crystal & symmetry & method & plasma frequency [eV] \\
\hline
CaPdZnAl & R3m & ML-r²SCAN & 5.83 \\